Predictions of a model fitted to DFT for known or invented materials.

Ni4CaO8 in R-3m, (0001) face / ML-r2SCAN+U+rVV10 / E_vac − E_VBM 2.92 eV
pseudobrookite-type Ti2CoO5, (023) face / ML-r2SCAN+U+rVV10 / E_vac − E_VBM 6.15 eV
NbTl2KO4 in Pmn21, (110) face / ML-r2SCAN+rVV10 / E_vac − E_VBM 4.99 eV
NdKS2 in P21/c, (102) face / ML-r2SCAN+rVV10 (remark: 4f levels left out) / E_vac − E_VBM 4.73 eV
TaPaO5 in Pnma, (201) surface / ML-r2SCAN meta-GGA / E_vac − E_VBM 6.84 eV
BiScS3 in Cmcm, (011) surface / ML-r2SCAN meta-GGA / E_vac − E_VBM 6.09 eV
BaCsAs in P4/nmm, (001) face / ML-r2SCAN+rVV10 / E_vac − E_VBM 1.85 eV
post-perovskite ZnGeO3, (130) face / ML-r2SCAN+rVV10 / E_vac − E_VBM 6.14 eV